Learned estimates of DFT results for real and hypothetical materials (not calculations).

- glassy FeSiP (atomic ratio Fe:Si:P = 59:15:26): ML-r2SCAN (remark: a learned potential made the glass) E_form -0.13 eV per atom
- glassy Sn19.6In8.1Si4.9Al2.5O64.9: ML-r²SCAN+rVV10 (remark: a learned potential made the glass) E_form -2.00 eV per atom
- glassy B18.8Si15.4Ca3.4O62.4: ML-r²SCAN+rVV10 (remark: a learned potential made the glass) E_form -2.79 eV per atom
- glassy Sn21.4Si8.4Zn5.3O64.9: ML-r²SCAN+rVV10 (remark: a learned potential made the glass) E_form -1.99 eV per atom
- glassy Si–Hf–O–N (37 at.% Si, 3.2 at.% Hf, 18.5 at.% O and 41.3 at.% N): ML-r²SCAN+rVV10 (remark: a learned potential made the glass) E_form -1.63 eV per atom
- amorphous Al62B23H15 oxynitride with 5% N: ML-r²SCAN+rVV10 (remark: a learned potential made the glass) E_form -2.78 eV per atom
- amorphous Ge28As19P11Te42: ML-r²SCAN+rVV10 (remark: a learned potential made the glass) E_form 0.09 eV per atom
- glassy AlGeTe (atomic ratio Al:Ge:Te = 24:31:45): ML-r²SCAN+rVV10 (remark: a learned potential made the glass) E_form -0.17 eV per atom
- glassy Te26Ge7.3O66.7: ML-r²SCAN+rVV10 (remark: a learned potential made the glass) E_form -1.23 eV per atom
- amorphous Si40Y40Al20 oxynitride with 18% N: ML-r²SCAN+rVV10 (remark: a learned potential made the glass) E_form -3.03 eV per atom
- amorphous B52As31Si17 oxide: ML-r²SCAN+rVV10 (remark: a learned potential made the glass) E_form -2.27 eV per atom
- glassy Te–B–O–N (32.9 at.% Te, 8.7 at.% B, 17.5 at.% O and 40.9 at.% N): ML-r²SCAN+rVV10 (remark: a learned potential made the glass) E_form -0.45 eV per atom